Estimated by a model fitted to DFT

Task: estimate the ML-r2SCAN+rVV10 result for the MoP (101̄0)/ScF₃ (110) interface (remark: this method failed a lab check: work of separation).
Answer: ideal work of separation 0.2 J m⁻²

Q: What does ML-r2SCAN+rVV10 give for Fm-3m Au(110) on R3m InSe(0001) (remark: this method failed a lab check: work of separation)?
A: The ideal work of separation is 0.64 J m⁻².

Q: What does ML-r2SCAN+rVV10 give for Pm-3m BaNbO3(100) on Pmmn Cu3Al(001)?
A: The ideal work of separation is 1.77 J m⁻².

Q: What does ML-r2SCAN+rVV10 give for the Ge₂ON₂ (100)/GdAlO₃ (100) interface?
A: The ideal work of separation is 3.07 J m⁻².

Q: What does ML-r2SCAN+rVV10 give for the CuS₂ (110)/Ni₃Se₂ (101̄1) interface?
A: The ideal work of separation is 0.9 J m⁻².

Q: What does ML-r2SCAN+rVV10 give for CuZn (110)/Re-terminated ReB₂ (0001) (remark: this method has passed no lab check, and failed one on pairs that react)?
A: The ideal work of separation is 3.95 J m⁻².

Q: What does ML-r2SCAN+rVV10 give for the Nb₃Si₂ (111)/LaZn (100) interface?
A: The ideal work of separation is 3.07 J m⁻².

Task: estimate the ML-r2SCAN+rVV10 result for the cubic CdSe (110)/SiSe₂ (010) interface.
Answer: ideal work of separation 0.19 J m⁻²

Task: estimate the ML-r2SCAN+rVV10 result for the TbAs (100)/AuI (001) interface (remark: this method failed a lab check: work of separation).
Answer: ideal work of separation 0.44 J m⁻²

Task: estimate the ML-r2SCAN+rVV10 result for P63/mmc Mg(0001) on Pm-3m Pd3Sn(111).
Answer: ideal work of separation 2.4 J m⁻²

Q: What does ML-r2SCAN+rVV10 give for Co (0001)/BaSO₄ (100) (remark: this method failed a lab check: a work of adhesion's change between two substrates)?
A: The ideal work of separation is 0.52 J m⁻².

Task: estimate the ML-r2SCAN+rVV10 result for the Ta₄N₅ (100)/CaAgAs (101̄0) interface (remark: this method failed a lab check: work of separation).
Answer: ideal work of separation 2.29 J m⁻²

Task: estimate the ML-r2SCAN+rVV10 result for Sc (0001)/β-gallia-type Al₂O₃ (100) (remark: this method failed a lab check: a work of adhesion's change between two substrates).
Answer: ideal work of separation 1.42 J m⁻²

Q: What does ML-r2SCAN+rVV10 give for the fcc Co (111)/K (110) interface?
A: The ideal work of separation is 1.12 J m⁻².

Task: estimate the ML-r2SCAN+rVV10 result for Fm-3m ScS(100) on P63/mmc Ti2GaN(0001).
Answer: ideal work of separation 2.49 J m⁻²

Task: estimate the ML-r2SCAN+rVV10 result for the AlB₂ (101̄1)/hexagonal MoS₂ (0001) interface (remark: this method failed a lab check: work of separation).
Answer: ideal work of separation 0.46 J m⁻²

Q: What does ML-r2SCAN+rVV10 give for the PrPt₂ (111)/GeSb₂Te₄ (0001) interface (remark: this method failed a lab check: work of separation)?
A: The ideal work of separation is 1.86 J m⁻².

Task: estimate the ML-r2SCAN+rVV10 result for the Au₂O₃ (010)/Ta₃N₅ (001) interface.
Answer: ideal work of separation 3.49 J m⁻²

Task: estimate the ML-r2SCAN+rVV10 result for the YZn (100)/Cu₁₅Si₄ (100) interface.
Answer: ideal work of separation 3.22 J m⁻²

Q: What does ML-r2SCAN+rVV10 give for Pnma Ni2Ge(001) on F-43m ZnTe(110) (remark: this method failed a lab check: work of separation)?
A: The ideal work of separation is 1.57 J m⁻².

Q: What does ML-r2SCAN+rVV10 give for the YZn (110)/Ag₂BaSnSe₄ (001) interface (remark: this method failed a lab check: work of separation)?
A: The ideal work of separation is 1.93 J m⁻².

Q: What does ML-r2SCAN+rVV10 give for P4/mmm SrNb4O6(001) on P63/mmc Hf2S(0001)?
A: The ideal work of separation is 2.49 J m⁻².

Q: What does ML-r2SCAN+rVV10 give for the CuAl (001)/SrF₂ (111) interface (remark: this method failed a lab check: work of separation)?
A: The ideal work of separation is 0.6 J m⁻².

Q: What does ML-r2SCAN+rVV10 give for the HfSi₂ (001)/NbP (001) interface?
A: The ideal work of separation is 3.74 J m⁻².